A fitted model's guesses for known or invented materials (not calculations).

We ran ML-r²SCAN on Mn2ThS4 (space group Cm) (remark: without LO-TO splitting) and found that its highest phonon wavenumber at q = 0 (without LO–TO splitting) is 334 cm-1. We ran ML-r²SCAN on amorphous Co–Fe–Nb (78 at.% Co, 15 at.% Fe and 7 at.% Nb) (remark: a learned potential made the glass) and found that its formation energy is 0.09 eV atom⁻¹. When amorphous zirconium lanthanum oxide (La/(Zr+La) = 0.14) is calculated with ML-r2SCAN with HSE06's shift (remark: a learned potential made the glass; this method failed a lab check), the estimated optical band gap (Tauc) is 5.14 eV. We ran ML-r²SCAN on Ga6FeCo7Ge4 (space group #166) and found that its ħω_p is 3.33 eV. We ran ML-RPBE on La2IrSi (001) (space group #38) and found that its DFT-RPBE adsorption energy E_ads of H is -0.56 eV. When Li3Zn3Si6Ge9W2N23 (space group #4) is calculated with ML-DD-r2SCANH with spin-orbit coupling, the estimated energy gap is 2.27 eV. When SrMgIn2Si2MoO12 (space group #2) is calculated with ML-r²SCAN, the average electron effective mass is 5.1 m_e. When the β-Al1.5In0.5O3/β-Al1.25In0.25Ga0.5O3 heterojunction, strained to β-In0.25Ga1.75O3 (−201) is calculated with an ML model of a dielectric-dependent hybrid + SOC (remark: this method failed a lab check), the conduction band step from β-Al1.5In0.5O3 to β-Al1.25In0.25Ga0.5O3 is -0.29 eV. We ran ML-r2SCAN with HSE06 band edges on a Sc-for-Mg substitution (Sc_Mg) in Ca2MgO3 (space group #36) (remark: further charges may be stable) and found that its (+1/0) level relative to the valence band maximum is 4.84 eV. We ran ML-r2SCAN+rVV10 on Gd2PaTl4P3S14 (space group #1) and found that its E_f is -1.04 eV atom⁻¹. When YCu3P2 (space group #12) is calculated with ML-r²SCAN (remark: without LO-TO splitting), the highest phonon wavenumber at q = 0 (without LO–TO splitting) is 343 cm-1. We ran ML-DD-r2SCANH on ScIn28Ga3O48 (space group #2) and found that its estimated energy gap is 3.63 eV. When CeI2Cl6 (space group #15) is calculated with ML-HSE06, the estimated energy gap is 1.30 eV. When a (121) slab of CaGa2O4 (calcium gallate) (space group #62) is calculated with ML-r2SCAN+rVV10, the ionization potential is 5.82 eV. We ran ML-r2SCAN+D3 on amorphous Si–As–Te–Se (17 at.% Si, 30 at.% As, 26 at.% Te and 27 at.% Se) (remark: a learned potential made the glass) and found that its estimated electronic gap not counting tail states is 1.49 eV. We ran ML-r²SCAN on FeCoZn2 (110) (space group #123) and found that its work function φ is 4.44 eV.